Ca dissolved in Ti at 800 K by ML-DFT-r2SCAN => grain-boundary segregation free energy ΔG_seg -0.31 eV
Se dissolved in Ag at 400 K by ML-DFT-r2SCAN => grain-boundary segregation free energy ΔG_seg -0.36 eV
C dissolved in Rh at 900 K by ML-DFT-r2SCAN => grain-boundary segregation free energy ΔG_seg -0.72 eV
K dissolved in Pt at 750 K by ML-DFT-r2SCAN => grain-boundary segregation free energy ΔG_seg -1.26 eV
As dissolved in Au at 900 K by ML-DFT-r2SCAN => grain-boundary segregation free energy ΔG_seg -0.37 eV
Ba dissolved in W at 850 K by ML-DFT-r2SCAN => grain-boundary segregation free energy ΔG_seg -3.06 eV
Zn in hcp Co at 600 K by ML-DFT-r2SCAN => grain-boundary segregation free energy ΔG_seg -0.13 eV
Au dissolved in Ru at 450 K by ML-DFT-r2SCAN => grain-boundary segregation free energy ΔG_seg -0.72 eV